Surrogate-model predictions

- WTe2(001) (Pmn2_1)/CdSe(100) (F-43m) stack: surrogate r2SCAN+rVV10 (remark: this method failed a lab check: work of separation) work of separation 0.3 J/m²
- Cu(100) (Fm-3m)/Na(100) (Im-3m) stack: surrogate r2SCAN+rVV10 work of separation 1.2 J/m²
- GaAs(111)B (F-43m)/InP(111)B (F-43m) stack: surrogate r2SCAN+rVV10 work of separation 1.6 J/m²
- VNi3(112) (I4/mmm)/TcP3(100) (Pnma) stack: surrogate r2SCAN+rVV10 (remark: this method failed a lab check: work of separation) work of separation 3.6 J/m²
- V2GaC(0001) (P6_3/mmc)/Ca2GeO4(010) (Pnma) stack: surrogate r2SCAN+rVV10 (remark: this method failed a lab check: work of separation) work of separation 1.5 J/m²
- InTe(110) (Fm-3m)/Ag2SiO3(011) (P2_12_12_1) stack: surrogate r2SCAN+rVV10 (remark: this method failed a lab check: work of separation) work of separation 1.4 J/m²
- IrO2(110) (P4_2/mnm)/Cu2CdSiTe4(001) (I-42m) stack: surrogate r2SCAN+rVV10 (remark: this method failed a lab check: work of separation) work of separation 1 J/m²
- MgGeO3(110) (C2/c)/LiC(011) (Immm) stack: surrogate r2SCAN+rVV10 work of separation 0.7 J/m²